Estimates, from a fitted model

In what follows, the ML-estimated formation enthalpy of TbOF is taken as -4.32 eV/atom.